Na2MnSnSe4 (space group C2) was studied in ML-r2SCAN+rVV10, where its estimated bandgap energy equals 1.40 eV.